These calculated values have been blurred a little, so none is exact.

This section concerns Cu migration by the interstitial mechanism in Ga2O3 (C2/m, β-phase, charge +1), whose migration barrier (along [0 1 0]) in approximate r2SCAN is 0.0 eV.
The vacancy formation energy obtained with approximate r2SCAN for diffusion of the Mo_Ir-V_Ir complex in Ir (iridium) (#225, fcc) is 1.41 eV.
Entry for B incorporated on Al or In sites at the In₀.₅Al₀.₅As/InP(001) heterojunction interface (1.43×10¹⁴ per cm²): approximate r2SCAN segregation energy (from the interior of In0.5Al0.5As) = about -0.21 eV.
Approximate HSE06 puts the binding energy (positive if they attract) (between neutral defects) for O at the P position paired with Sn at the In position in ZB indium(III) phosphide at about 0.9 eV.
The binding energy (positive if they attract) (Fermi level at mid-gap) that approximate HSE06 assigns to Ca at the Hf position paired with Sr at the Hf position in monoclinic hafnium dioxide is about -0.61 eV.
Approximate HSE06 migration barrier (in all three dimensions) for migration of the O interstitial in GaAs (gallium(III) arsenide) (#216, zinc-blende, net charge 0): about 1.81 eV.
Note that the approximate r2SCAN solute-vacancy binding energy (positive if they attract) for diffusion of the Ru_Au-V_Au complex in Au (gold) (#225, fcc) is about 0.07 eV.
Next is Si on P's site in zinc-blende GaP (F-43m), where approximate HSE06 puts the transition level below conduction band (0/-1) at 2.6 eV.
Method: approximate r2SCAN with HSE06 band edges; property: electron barrier; structure: the PtAl₂/GaN(000-1) metal-semiconductor junction (remark: this method failed its lab check); value: 0.75 eV.
The table lists the approximate r2SCAN (VASP, relaxed, spin orbit: False) shift of the electron barrier for substitutional Sb on Si site 1 (2 Ge and 2 Si neighbors) in layer 3 of the a-Ti₀.₅₀(Si,Ge)0.50/Si₀.₅Ge₀.₅ interface (sample 2) as -0.3 eV.
System: PtTeSe on GaGeTe; functional: approximate r2SCAN+rVV10 with HSE06 band edges; electron barrier from the lower sheet into the upper: -0.38 eV.
We report the approximate r2SCAN metastable transition level above valence band (-3/-4) for P on Si's site next to Y on Hf's site in HfSiO4 (I41/amd) (remark: some electrons of P_Si–Y_Hf(-4) may be the host's own; P_Si–Y_Hf(-4) may not be converged) as about 5.61 eV.
Q: What is the approximate HSE06 migration barrier (within the (0 0 1) plane) for migration of the Cr interstitial in WSe₂ (tungsten(IV) selenide) (#194, bulk 2H, singly positive, unpaired electrons: 5)? A: 0.75 eV.
If approximate HSE06 is used for Nb at the Hf position paired with Si at the Hf position in monoclinic hafnium dioxide (#14), the resulting transition level above valence band (+2/+1) is 0.8 eV.
